Predictions of a model fitted to DFT.

Calculations on an Al interstitial (Alᵢ) in Al1 Li1 Se2 (space group Pna2₁) with ML-r2SCAN with HSE06 band edges (remark: further charges may be stable) yield an ε(1-/0) − Ev of 3.4 eV.

Calculations on Mn7 O24 V1 W6 (space group Immm) with ML-r2SCAN+U yield a valence-band hole effective mass of 6 m_0.

Calculations on a (100) slab of Al4 Co5 Ga1 (space group P4/mmm) with ML-r2SCAN yield a surface energy σ of 2.7 J m-2.

With ML-r2SCAN+rVV10 with HSE06 band edges, we obtain for I4/mmm TiGa3(101) on Fm-3m CdO(100) (remark: this method failed a lab check) an n-type Schottky barrier height of -1.0 eV.